Surrogate-model predictions for known or invented materials (not calculations)

monoclinic Pt5Au3Al (C2/m) by ML-r2SCAN => E_f -0.3 eV per atom
Nd2(SeO3)2(SeO4) (C2/c), (010) surface by ML-r2SCAN (remark: 4f levels left out) => ionisation energy 7.0 eV
rhombohedral K2Ca2Zn5SbF22 (R-3m) by ML-r2SCAN => ħω_p 0.7 eV
Si-Al-B-Hf-O-N glass (cation ratio Si:Al:B:Hf = 49:25:14:12, N/(N+O) = 0.5) by ML-r2SCAN (remark: a learned potential made the glass) => static dielectric constant 9
monoclinic Sr2Sn3O8 (C2/m), (100)-oriented surface, from the bulk band edges by ML-HSE06 => ionisation energy 4.3 eV
rhombohedral Bi2Te2S (R-3m), Sb_Te defect, in the growth that favours it most by ML-r2SCAN+rVV10 with HSE06 band edges (remark: further charges may be stable) => formation energy with the Fermi level at midgap 0.6 eV
orthorhombic LaPtSi2 (Cmcm), (110)-oriented surface by ML-r2SCAN => surface energy σ 1.3 J m⁻²
cubic CuCo (Pm-3m), (110)-oriented surface by an ML model of the study of adsorption in HSE06+D4 (starting from r2SCAN's structures) => hydrogen adsorption energy E_ads at the HSE06-D4 level -0.6 eV
rhombohedral Ac14UPo3Sb7At14 (R-3m) by ML-r2SCAN+rVV10 => predicted energy gap 0.4 eV
monoclinic Sr4Cu2O7 (P2_1/c) by ML-r2SCAN => ε(0) 15
Ta6AgAu (Pm-3) by ML-r2SCAN => modulus of elasticity in shear 72 GPa
rhombohedral GaSiP (R3m), (11-20)-oriented surface by ML-r2SCAN => surface energy σ 1.1 J m⁻²
tetragonal Ag2CuSbSe4 (I-42m) by ML-r2SCAN (remark: without LO-TO splitting) => highest Γ-point phonon frequency 214 cm^-1
AuInCr4S8 (F-43m) by ML-r2SCAN and PBEsol+U => ε(0) 14
ZrV4O12 (P4/nbm), (111) surface by ML-r2SCAN => ionisation energy 8.4 eV
hexagonal MgIrGa (P-6m2), (10-10)-oriented surface by ML-r2SCAN+rVV10 => surface energy σ 1.4 J m⁻²